## Ge0.49Si0.27Te0.24 glass
ML-r²SCAN results
remark: a learned potential made the glass
εs: 20.0

## AlCu2GeMo4 (space group I-4m2)
ML-r²SCAN results
shear modulus G: 95 GPa

## RhSi in contact with ZnTe (001)
ML-r²SCAN results
areal energy density of the interface: 1.39 J/m2

## BrLa6N3S4 (space group Pnma)
ML-r²SCAN results
average electron effective mass: 1.38 m₀

## ordered Sr0.5Ba0.5O2 (space group P4/nmm)
ML-HSE06 results
predicted energy gap: 4.17 eV

## O4S14Si6SrY2 (space group I222)
ML-HSEsol results
predicted energy gap: 3.45 eV

## Sr2MgFe(CO3)4 (space group P-1)
ML-r2SCAN+U results
shear modulus G: 34.7 GPa

## MgSc2Ga3 (space group P6/mmm)
ML-r²SCAN results
formation enthalpy: -0.52 eV atom⁻¹

## MgSe3Zr (space group Fddd), Nb substituting for Zr
ML-DD-RSH-CAM results
remark: further charges may be stable
trap level Et − Ev (+/0): 0.74 eV

## Ta (110)/Mo2C (111) stack
ML-r2SCAN+rVV10 results
remark: this method failed a lab check
ideal work of separation (W_sep): 4.55 J/m2

## crystalline WZrN2/amorphous HfO2 gate stack, with 7 interfacial O atoms per nm²
ML-r²SCAN results
remark: a learned potential made the glass; this method failed a lab check
effective work function: 4.56 eV

## In3PdRhTi3 (space group P-6)
ML-r²SCAN results
formation enthalpy: -0.51 eV atom⁻¹

## Sb0.34Te0.1Se0.56 glass
ML-r2SCAN+rVV10 results
remark: a learned potential made the glass
material density: 5.28 g cm⁻³

## La3LuO6 (space group R-3)
ML-r²SCAN results
static dielectric constant κ: 16.0

## Li2UO4 (space group I4/mmm), Eu on Li's site
ML-r2SCAN with HSE06 band edges results
remark: further charges may be stable
trap level Et − Ev (+/0): 3.25 eV

## crystalline MoTiC2/amorphous ZrO2 gate stack
ML-r²SCAN results
remark: a learned potential made the glass; this method failed a lab check
effective work function: 4.19 eV

## ML ZrS2/Ta2Se
ML-r2SCAN+rVV10 with HSE06 band edges results
remark: this method failed a lab check
n-SBH: 0.26 eV

## F4O3PbS (space group P213)
ML-r²SCAN results
electronic dielectric permittivity εel (r2SCAN meta-GGA): 2.48

## HfZrPt2Ge2 (space group P-4m2), (210) surface
ML-r²SCAN results
ionization potential (IP): 4.12 eV

## (101)-oriented Ge2IrRh surface (space group Pmn21)
ML-r²SCAN results
γ_surf: 1.61 J/m2

## indium metal (space group I4/mmm), dilute-limit Cu incorporation
ML-r²SCAN results
enthalpy of dissolution of the solute from its elemental form: 0.77 eV

## BeCl3Na (space group P-1)
ML-HSE06 with spin-orbit coupling where it matters, averaged at 300 K, over all directions results
⟨mh*⟩ (HSE06): 4.0 m₀

## O8P2ScSi (space group C2/m), at 300 K
ML-r2SCAN+U results
lattice thermal conductivity κ_pure of isotopically pure material: 10.1 W/m·K

## (001)-oriented Co2KN2 surface (space group I4/mcm)
ML-r²SCAN results
γ_surf: 0.39 J/m2